Estimated by a model fitted to DFT

An O interstitial paired with a C substitutional on Ga in GaN was studied in ML-estimated HSE06 (remark: shallow levels aren't counted), where its (+/-) charge transition level above the VBM equals 2.1 eV.
Within ML-predicted HSE06, a Cu interstitial paired with substitutional P in diamond (C) is found to have a pair binding energy for (P_C–Cu_i)⁺ from P_C⁺ + Cu_i⁰ (positive if bound) of 0.18 eV.
Within estimated HSE06, a Sb substitutional on In paired with a F substitutional on P in InP (remark: shallow levels aren't counted) is found to have a (2+/+) charge transition level above the VBM of 0.86 eV.
Diffusion of the C_Y-V_Y complex in rhombohedral YOF (R-3m) (q = -2) was studied in estimated r2SCAN, where its migration barrier equals 2.72 eV.